Machine-learning estimates, not calculations

| compound | functional | remark | result |
|---|---|---|---|
| P4/nmm Ta2Se(001) on R-3m PtCoO2(01-12) | surrogate r2SCAN+rVV10 | - | ideal work of separation (W_sep) 0.7 J/m² |
| ZrO2(111) (baddeleyite structure) covered by Ta(110) | surrogate r2SCAN+rVV10 | this method failed a lab check: a work of adhesion's change between two substrates | separation work 2.3 J/m² |
| Fd-3m LaRh2(111) on top of Pmmn Ag3Sn(100) | surrogate r2SCAN+rVV10 | - | ideal work of separation (W_sep) 2.2 J/m² |
| Fm-3m BaSe(100) on top of F-43m BAs(100) | surrogate r2SCAN+rVV10 | - | ideal work of separation (W_sep) 0.9 J/m² |
| P6_3/mmc Ta3AlC2(0001) on top of Fd-3m ZrMo2(111) | surrogate r2SCAN+rVV10 | - | ideal work of separation (W_sep) 6.2 J/m² |
| Pnma Ni3B(001) on top of P4/mmm FePd(001) | surrogate r2SCAN+rVV10 | - | ideal work of separation (W_sep) 5 J/m² |
| Fd-3m Ge(110) on top of I-42d AgInS2(110) | surrogate r2SCAN+rVV10 | - | ideal work of separation (W_sep) 1.6 J/m² |
| Pbcn FeAl3Si2(001) on top of I-4 Ni3P(100) | surrogate r2SCAN+rVV10 | - | ideal work of separation (W_sep) 3.9 J/m² |
| Fm-3m Rh2P(110) on top of Pm-3m ZrRu(111) | surrogate r2SCAN+rVV10 | - | ideal work of separation (W_sep) 4 J/m² |
| Rh(111) on Ru-ended RuSi(111) (caesium chloride structure) | surrogate r2SCAN+rVV10 | this method has passed no lab check, and failed one on pairs that react | separation work 4 J/m² |
| Fm-3m Ca(110) on top of R-3m Sr2NBr(10-14) | surrogate r2SCAN+rVV10 | this method failed a lab check: work of separation | ideal work of separation (W_sep) 0.8 J/m² |
| Fm-3m Pd(100) on top of Pnma Pt3Ge2(100) | surrogate r2SCAN+rVV10 | - | ideal work of separation (W_sep) 3.4 J/m² |
| Cmcm CrB(010) on R-3m Sb(01-15) | surrogate r2SCAN+rVV10 | - | ideal work of separation (W_sep) 2.6 J/m² |
| P-3m1 NiTe2(0001) on Pa-3 CuS2(110) | surrogate r2SCAN+rVV10 | - | ideal work of separation (W_sep) 0.4 J/m² |
| Fdd2 Y3Ge5(010) on top of P3_121 BaZnO2(10-10) | surrogate r2SCAN+rVV10 | this method failed a lab check: work of separation | ideal work of separation (W_sep) 1.8 J/m² |
| P2_1/c MoO2(10-1) on top of P6_3/mmc K3Bi(0001) | surrogate r2SCAN+rVV10 | this method failed a lab check: work of separation | ideal work of separation (W_sep) 1 J/m² |
| Fm-3m ScB12(111) on P6/mmm SrPd5(11-21) | surrogate r2SCAN+rVV10 | - | ideal work of separation (W_sep) 3.6 J/m² |
| P6_3/mmc MnAs(10-10) on top of R3m NiS(11-20) | surrogate r2SCAN+rVV10 | - | ideal work of separation (W_sep) 1.3 J/m² |
| Fm-3m Th(100) on top of Pm-3m ZrRu(110) | surrogate r2SCAN+rVV10 | - | ideal work of separation (W_sep) 3.1 J/m² |
| Fm-3m K2S(111) on C2/m MnPS3(001) | surrogate r2SCAN+rVV10 | - | ideal work of separation (W_sep) 0.2 J/m² |
| C2/m Pt3Si(10-1) on Immm CsO(010) | surrogate r2SCAN+rVV10 | this method failed a lab check: work of separation | ideal work of separation (W_sep) 1.2 J/m² |
| Pnma PdSi(111) on P63/mmc MoS2(0001) | surrogate r2SCAN+rVV10 | this method failed a lab check: work of separation | ideal work of separation (W_sep) 0.8 J/m² |
| C2/m Ni3Sn4(100) on top of Pnma Sr2Ge(001) | surrogate r2SCAN+rVV10 | this method failed a lab check: work of separation | ideal work of separation (W_sep) 1.8 J/m² |
| P6_3/mmc Re(10-10) on top of Cmcm YGe3(001) | surrogate r2SCAN+rVV10 | - | ideal work of separation (W_sep) 3.4 J/m² |